Machine-learning estimates (not calculations):

ML-hybrid DFT (HSE06) gives the (001) face of strontium tungsten oxide Sr₃W₂O₉ [C2/c, #15] (from the bulk band edges) an E_vac − E_CBM of 1.96 eV. ML-r2SCAN+rVV10 gives the (110) surface of AgGaTeS [Cc] (from the bulk band edges) an E_vac − E_CBM of 4.32 eV. ML-hybrid DFT (HSE06) predicts that an intermetallic SrMg₂Bi₂(101̄2) slab [P3̄m1, #164] (from the bulk band edges) has an E_vac − E_CBM of 2.64 eV. ML-hybrid DFT (HSE06) gives an Ag₃Sr₄Ge₉As₆P₈(100) slab [C2, #5] (from the bulk band edges) an E_vac − E_CBM of 3.88 eV. ML-r2SCAN+U gives the (111̄) face of silver zinc hafnium oxide Ag₂ZnHfO₄ [P2/m, #10] (from the bulk band edges) an E_vac − E_CBM of 3.91 eV. ML-DFT (r2SCAN) predicts that a MgSr₂B₂S₆(001) slab [C2/m, #12] (from the bulk band edges) has an E_vac − E_CBM of 3.16 eV. ML-hybrid DFT (HSE06) predicts that the (11-1) surface of B2O3 [P21/c] (from the bulk band edges) has an E_vac − E_CBM of 1.38 eV. ML-hybrid DFT (HSE06) gives the (010) face of lanthanum magnesium cadmium sulfide La₂MgCdS₅ [Cmc2₁, #36] (from the bulk band edges) an E_vac − E_CBM of 4.15 eV. ML-DFT (r2SCAN) predicts that a RhAsSe(100) slab [P2₁/c, #14] (from the bulk band edges) has an E_vac − E_CBM of 4.91 eV. ML-r2SCAN+U predicts that an Al₃NiBeBO₈(010) slab [Pmc2₁, #26] (from the bulk band edges) has an E_vac − E_CBM of 3.12 eV. ML-DFT (r2SCAN) predicts that the (100) surface of BeCr2S4 [Fd-3m] (from the bulk band edges) has an E_vac − E_CBM of 4.95 eV. ML-hybrid DFT (HSE06) gives the (100) surface of CuZn2NbO6 [P21/c] (from the bulk band edges) an E_vac − E_CBM of 5.32 eV.